Machine-learning estimates for possibly hypothetical materials (not first-principles results)

ML-r2SCAN+rVV10 run on CsScSiS4 in P2_12_12_1 (remark: without LO-TO splitting) finished: highest zone-center phonon frequency = 573 cm-1
ML-r2SCAN+rVV10 with HSE06 band edges run on P6_3/mmc BN (0001) with a Pm-3m MgAu (110) overlayer (remark: this method failed a lab check) finished: electron barrier = 2.46 eV
ML-DFT (r2SCAN) run on Ba4TlS6(S2) in P2_1 finished: shear modulus = 15.7 GPa
ML-r2SCAN+U run on Cs3VO6 in R-3, (11-20) facet finished: ionization energy = 3.89 eV
ML-r2SCAN+rVV10 with HSE06 band edges run on I4/mmm TaNi2(001) on P-1 Nb2Se9(001) (remark: this method failed a lab check) finished: electron barrier = 0.72 eV
ML-RPBE run on Ta6CrRu in I4/mmm, (101) surface finished: work function = 3.87 eV
an ML model of a dielectric-dependent hybrid+SOC run on NaxAg1−xNbO3 (x = 0.5)/LaAlxSc1−xO3 (x = 0.5) heterostructure (substrate: SrTiO3(001)) (remark: this method failed a lab check) finished: hole barrier from the first layer into the second = 0.87 eV
ML-DFT (r2SCAN) run on amorphous Co61B13P15Ti11 (remark: a learned potential made the glass) finished: formation energy = -0.25 eV/atom
ML-DFT (r2SCAN) run on amorphous Zn61Sn26Ga13 oxide (remark: a learned potential made the glass) finished: static dielectric constant = 13.8
ML-HSE06+SOC run on CdxMg1−xS (x = 0.125)/In0.625Al0.125Ga0.25As0.375P0.625 heterostructure (substrate: GaAs0.8125Sb0.1875(001)) (remark: this method failed a lab check) finished: electron barrier from the first layer into the second = -0.51 eV
ML-DFT (r2SCAN) run on SiO2/HfO2 (amorphous, oxide dipole layer with Te/Tl = 75/25) (remark: a learned potential made the glass; this method failed a lab check; the HfO2 is largely crystalline) finished: threshold shift = -0.972 V
ML-DD-RSH-CAM run on ordered CuAlTe1.5S0.5 in C2, Sb_{Te} (remark: further charges may be stable) finished: transition level above valence band (0/-1) = 0.72 eV
ML-DFT (r2SCAN) run on Na3TbAmCrO12 in P1 (remark: 4f levels left out) finished: estimated band gap = 0.82 eV
ML-DFT-PBEsol run on Hf15IrGe16 in Cm, (110) facet finished: surface energy = 1.45 J/m2
ML-hybrid DFT (HSE06) run on Tl5PS4Cl2 in Amm2 finished: estimated band gap = 2.29 eV
ML-DFT (r2SCAN) run on NbMoRhPt in Pmmm finished: plasma frequency = 6.66 eV